Learned estimates of DFT results for real and hypothetical materials.

When Ca2N/monolayer MoSe2 is calculated with ML-r2SCAN+rVV10, the ideal work of separation (unrelaxed) is 1.55 J m⁻².

We ran ML-r2SCAN+rVV10 on monolayer WS2 on Sb(01-12) and found that its ideal work of separation (unrelaxed) is 0.35 J m⁻².

When AuIn2(111)/monolayer WSSe (Se side down) is calculated with ML-r2SCAN+rVV10, the ideal work of separation (unrelaxed) is 0.39 J m⁻².

We ran ML-r2SCAN+rVV10 on Ta2Se/monolayer MoSSe (Se side down) and found that its ideal work of separation (unrelaxed) is 0.34 J m⁻².